Estimated by a model fitted to DFT

film of MoSi2(001) (I4/mmm) on La(0001) (P63/mmc) by estimated r²SCAN+rVV10 → work of separation 3.4 J/m²
film of Ru5Si3(010) (Pbam) on Pr2O2S(0001) (P-3m1) by estimated r²SCAN+rVV10 (remark: this method failed a lab check: work of separation) → work of separation 1.4 J/m²